# Properties predicted by machine learning for possibly hypothetical materials (not calculations)

According to ML-r2SCAN, Dy2O2Se (P-3m1, #164) has a longitudinal sound speed of 5.07 km/s.
At the ML-r2SCAN level, RhPd5Sn intermetallic (P4/mmm, #123) shows an interband ε2 (1.5 eV) of 28.9.
At the ML-r2SCAN level, Gd3OC (Pm-3m, #221) shows a lead of parallel spins over the best other order of -9 meV per magnetic atom.
According to ML-r²SCAN+rVV10 shifted to the HSE06 gap, C18H18ClFeSe (P-1) has an onset of direct absorption at 1 per μm of 3.99 eV.
At the ML-r2SCAN level, Y7SiS5 (Cmcm, #63) shows an elastic constant (C13) of 59 GPa.
At the ML-r2SCAN level, Sc2SnO5 (C2/c) shows a zero point energy of 69.7 meV/atom.
At the ML-r2SCAN level, strontium aluminum silicide (SrAlSi2) (Pnma, #62) shows an interband ε2 (3 eV) of 18.6.
According to ML-r2SCAN, rhodium copper boride (Rh3CuB2) (Ibam, #72) has a plasmonic quality −ε1/ε2 at 633 nm of 0.13.